ML-r2SCAN meta-GGA gives ZrPt3 on GaN(0001) a specific interfacial energy of 1.36 J/m^2.
ML-r2SCAN meta-GGA predicts that In15Sn3Pb2Br9Cl16 (space group R-3, No. 148) has an electronic dielectric permittivity ε_el (r2SCAN meta-GGA) of 5.44.